In place of calculations or measurements, all entries below give a machine-learned model's estimate of what the named method would yield. Some random noise has been added.

We report the ML-predicted r2SCAN+rVV10 relaxed separation work for the interface between Pb(111) and V-ended V2AlC(0001) containing S impurities at 1.2e15 cm⁻² (remark: this method has passed no lab check, and failed one on pairs that react) as 0.8 J/m².
Density functional theory with ML-predicted r2SCAN+rVV10 puts the relaxed film-substrate work of separation for W(110) deposited over 1.1e15 H atoms per square centimetre on Ta-ended tungsten carbide-type TaN(0001) (remark: this method has passed no lab check, and failed one on pairs that react) at 4.0 J/m².
ML-predicted r2SCAN+rVV10 predicts the work of separation (relaxed, with the impurity staying on whichever surface gives the lower energy) for Ta(110)/BaO(110) with an amount of Mg equivalent to 0.82 ML between film and substrate (remark: this method failed a lab check: a work of adhesion's change between two substrates) to be 1.3 J/m².
With exchange and correlation described by ML-predicted r2SCAN+rVV10, the work of separation after relaxation for the W(110)-on-La2SiO5(-101) interface carrying S at 9.0 atoms per nm² (remark: this method failed a lab check: a work of adhesion's change between two substrates) is 0.47 J/m².
The relaxed work of adhesion obtained with ML-predicted r2SCAN+rVV10 for the interface between Co(0001) and Y2SiO5(-111) containing O at an areal density of 2.6 nm^-2 (remark: this method failed a lab check: a work of adhesion's change between two substrates) is 1.15 J/m².
The ML-predicted r²SCAN data give the separation energy per unit area (after relaxation, impurity kept on the side that minimizes the energy) for an interface holding O impurities at 3.0e14 cm⁻² between Ag(001) and MgF2(110) (remark: not checked against measurements) as about 0.61 J/m².
The ML-predicted r²SCAN prediction for the relaxed work of separation (impurity left on the energetically preferred surface) of the interface between Pt(001) and Hf-ended SrHfO3(010) containing Zr at a coverage of 0.89 ML (remark: not checked against measurements) is 1.58 J/m².
If you need the relaxed film-substrate work of separation for Al-ended Nb2AlC(0001) coated with Cu(111), with P at a coverage of 0.46 ML at the boundary (remark: this method has passed no lab check, and failed one on pairs that react), ML-predicted r2SCAN+rVV10 gives 2.1 J/m².
Property: interfacial work of separation (both surfaces relaxed, impurity retained by the one that binds it more strongly); system: Ba(110) on TiC(110) with 3.8 atoms of S per square nanometre trapped beneath the film (remark: not checked against measurements); ML-predicted r²SCAN value: 1.7 J/m².
In the ML-predicted r²SCAN description of the Ag(111)/PtCoO2(01-12) interface after the addition of 1.0e15 B atoms per square centimetre (remark: not checked against measurements), the relaxed film-substrate work of separation is about 0.5 J/m².
If ML-predicted r²SCAN is used for Ni(001) on β-gallia-type Ga2O3(010) with an amount of N equivalent to 2/3 ML trapped beneath the film (remark: not checked against measurements), the resulting relaxed separation energy per unit area is about 0.42 J/m².
Evaluating the work of adhesion (energy per area to part the interface into relaxed surfaces, leaving the impurity where the energy is lower) for NiAl(110)/YB2(10-11) with 1/4 ML of Cl between film and substrate (remark: not checked against measurements) with ML-predicted r²SCAN gives 0.02 J/m².
Q: What is the ML-predicted r2SCAN+rVV10 relaxed separation work (lower of the values for leaving the impurity on the film or on the substrate) for Ru(0001) in contact with NbC(001) across an interface containing 1.1e15 atoms/cm² of Cl (remark: this method has passed no lab check, and failed one on pairs that react)? A: 1.4 J/m².
The ML-predicted r²SCAN work of separation after relaxation for the Ru(0001)/IrSi(011) interface with 9.0e14 atoms/cm² of N (remark: not checked against measurements) is about 1.6 J/m².
